Predictions of a model fitted to DFT for materials that may not exist (not first-principles results).

[ML-DFT (r2SCAN)] Ba3Ag2Al9 [Cmc2_1, #36]: plasmonic figure of merit −ε′/ε″ at 633 nm = 0.09
[ML-DFT (r2SCAN)] Ni2TeS [Cm, #8]: plasmonic figure of merit −ε′/ε″ at 633 nm = 0.54
[ML-DFT (r2SCAN)] DyZn5Sb2 [Immm]: plasmonic figure of merit −ε′/ε″ at 633 nm = 0.12
[ML-DFT (r2SCAN)] Ca2Al2Ga3NiAgAu [P-1]: plasmonic figure of merit −ε′/ε″ at 633 nm = 0.39
[ML-DFT (r2SCAN)] AgAuSb6 [R-3]: plasmonic figure of merit −ε′/ε″ at 633 nm = 0.85
[ML-DFT (r2SCAN)] Hf2TiN2 [C2/m]: plasmonic figure of merit −ε′/ε″ at 633 nm = 0.03
[ML-DFT (r2SCAN)] LaPd5As [P4/mmm, #123]: plasmonic figure of merit −ε′/ε″ at 633 nm = 0.01
[ML-r2SCAN+rVV10] TiScZr [C2/m, #12]: plasmonic figure of merit −ε′/ε″ at 633 nm = 0.10
[ML-DFT (r2SCAN)] MnIrPtRh [P4/mmm]: plasmonic figure of merit −ε′/ε″ at 633 nm = 0.44
[ML-DFT (r2SCAN)] CuMg3Se4 [Pm-3m]: plasmonic figure of merit −ε′/ε″ at 633 nm = 0.00
[ML-DFT (r2SCAN)] La22Zn15Ga16Cu3Rh3 [P4/mmm, #123]: plasmonic figure of merit −ε′/ε″ at 633 nm = 0.14
[ML-r2SCAN+rVV10] Ba4AuSb2 [R-3m]: plasmonic figure of merit −ε′/ε″ at 633 nm = 0.00
[ML-DFT (r2SCAN)] AlFe9SbPd9 [P2_1/m, #11]: plasmonic figure of merit −ε′/ε″ at 633 nm = 0.30
[ML-DFT (r2SCAN)] Co6Zn2CS [P3m1, #156]: plasmonic figure of merit −ε′/ε″ at 633 nm = 0.07
[ML-DFT (r2SCAN)] ZrCu2Ga2 [I4/mmm, #139]: plasmonic figure of merit −ε′/ε″ at 633 nm = 0.13
[ML-DFT (r2SCAN)] Cr4Co2NiAu [P4/nmm]: plasmonic figure of merit −ε′/ε″ at 633 nm = 0.04